# Properties predicted by machine learning for real and hypothetical materials

When TiPtS₃ [Pnma] is calculated with ML-r2SCAN+rVV10, the predicted band gap is 0.14 eV.

When the crystalline MoTaN₂/a-ZrO₂ interface, with 7 interfacial O atoms per nm² is calculated with ML-r²SCAN (remark: a learned potential made the glass; this method failed a lab check), the effective work function is 4.99 eV.

We ran ML-r2SCAN+rVV10 on a (101̄1) slab of Y₂ScS₃ [P3̄m1] and found that its surface energy is 1.08 J/m².

We ran ML-r2SCAN with HSE06 band edges on ScB₂ on an AlGaSb₂ (001) substrate (remark: this method failed a lab check) and found that its electron barrier is 0.44 eV.

When the Pt₂Ge₃ (100)/LiTaO₃ (112̄0) contact is calculated with ML-r2SCAN+rVV10 with HSE06 band edges (remark: this method failed a lab check), the electron barrier is 1.17 eV.

We ran ML-r²SCAN on a (1 3 1) slab of Zr₅Si₂Mo₂B₂ [Cmmm] and found that its surface energy is 2.28 J/m².

We ran ML-r2SCAN+rVV10 on glassy Ge₃Se₉₇ (remark: a learned potential made the glass) and found that its Young's modulus is 11.5 GPa.

We ran ML-r²SCAN on a (101̄1) slab of LaRh₂IrGa₄ [R3̄m] and found that its work function is 3.75 eV.

We ran ML-r²SCAN on CaMnCoC₂ [P3̄m1] and found that its plasma frequency is 2.69 eV.

When the AlMo/a-SiO₂ interface is calculated with ML-r²SCAN (remark: a learned potential made the glass), the unrelaxed work of separation is 0.75 J/m².

We ran ML-r2SCANh on calcium molybdenum oxide (CaMoO₄) [P1] and found that its static dielectric constant is 9.7.

We ran ML-r²SCAN on a (2 0 1̄) slab of Hf₂Al₂GeGa [C2/m] and found that its surface energy is 1.40 J/m².